| Formula | Functional | Remark | Result |
|---|---|---|---|
| PtBi on AlN(000-1) | ML-r2SCAN with HSE06 band edges | this method failed a lab check | p-type barrier height 1.9 eV |
| P63/mmc Ti2GaN(0001) on C2/m TaAs2(10-1), fit 2 | ML-r2SCAN+rVV10 | - | work function difference (Ti2GaN minus TaAs2) -0.2 eV |